Crystal  Symmetry  Theory  Electron effective mass [m₀]
FeUF8  C2/m  ML-r2SCAN+rVV10  18
C10H18CaSe2N2O4  P21/c  ML-r2SCAN+rVV10  5
VMn2SbO6  Pnma  ML-DFT-r2SCAN  6
Y2B12H13C11I12N5  P-1  ML-r2SCAN+rVV10  3
LiAuCl4  P21/c  ML-r2SCAN+rVV10  1.7
In2O5  Cmcm  ML-r2SCAN+rVV10  0.5
AuYCaTe2Se  Cmcm  ML-r2SCAN+rVV10  0.6
V2SnBr6  P321  ML-r2SCAN+rVV10  2.7
RuSnAcO6  P-31c  ML-DFT-r2SCAN  5
Na2TlNpBr6  R3  ML-r2SCAN+rVV10  26
Te16H20N10O4S2Zn  P-1  ML-r2SCAN+rVV10  0.8
Ca3TeS2  P-3m1  ML-r2SCAN+rVV10  0.4